Estimates for ideal, clean interfaces

cubic CoSi$_2$ (111) grown on cubic GaP (111)B was studied in estimated r²SCAN+rVV10 (remark: this method failed a lab check: work of separation), where its work of separation equals 1.84 J/m².
cubic PmPo (100) grown on cubic CoSi (100) was studied in estimated r²SCAN+rVV10, where its work of separation equals 2.27 J/m².
Within estimated r²SCAN+rVV10, C49 ZrSi$_2$ (010) grown on tetragonal NiSi$_3$P$_4$ (100) (remark: this method failed a lab check: work of separation) is found to have a work of separation of 2.54 J/m².
Within estimated r²SCAN+rVV10, P4/mmm SrNb4O6(001) on P-3m1 Ti2O(0001) is found to have a work of separation of 2.82 J/m².